Q: What does ML-r²SCAN+rVV10 give for Ca2TiVAg4Sn2Se11 [P-1]?
A: The effective mass of electrons is 1.2 m0.

Task: estimate the ML-TASK result for HfFe2Si2B5C [P1].
Answer: estimated band gap E_g 0.0 eV

Task: estimate the ML-r2SCAN result for the barium zinc titanium nitride BaZnTi2N4 [No. 152] (remark: without LO-TO splitting).
Answer: highest phonon wavenumber at q = 0 (without LO–TO splitting) 816 1/cm

Task: estimate the ML-PBE0 result for H5C6NF4 [No. 31].
Answer: formation enthalpy -0.6 eV/atom

Q: What does ML-r2SCAN give for a-Si-Ba-Al-O-N (cation ratio Si:Ba:Al = 73:17:10, N/(N+O) = 0.56) (remark: a learned potential made the glass)?
A: The low-frequency dielectric constant is 9.

Task: estimate the ML-HSE06 + spin-orbit coupling result for the In0.3125Ga0.6875As0.375Sb0.625–InxAl1−xSb (x = 0.125) heterointerface, strained to InP (001) (remark: this method failed a lab check).
Answer: VBM of In0.3125Ga0.6875As0.375Sb0.625 relative to In0.125Al0.875Sb 0.1 eV

Q: What does ML-r2SCAN give for the (110) surface of Ta3Al5V6SiB18 [No. 6]?
A: The workfunction is 4.5 eV.

Q: What does an ML model of a dielectric-dependent hybrid + spin-orbit coupling give for KSbO3/SrSnO3 on SrTiO3(001) (remark: this method failed a lab check)?
A: The CBM of SrSnO3 relative to KSbO3 is 3.1 eV.